Predictions of a model fitted to DFT for materials that may not exist (not simulated directly):

[ML-DFT (r2SCAN)] CdBa2B6S12 [R-3], at 300 K: isotopically pure lattice thermal conductivity = 0.92 W/(m K)
[ML-r²SCAN+rVV10] Cs2IrOCl5 [Cmcm], at 300 K: isotopically pure lattice thermal conductivity = 0.49 W/(m K)
[ML-DFT (r2SCAN)] Ba4Nb2O9 [P321], temperature: 300: mean lattice thermal conductivity with one isotope of each element at 300 K by the Boltzmann equation in r2SCAN = 1.22 W/(m K)
[ML-DFT (r2SCAN)] Be2GeSe4 [I-42m]: mean lattice thermal conductivity with one isotope of each element at 300 K by the Boltzmann equation in r2SCAN = 15.7 W/(m K)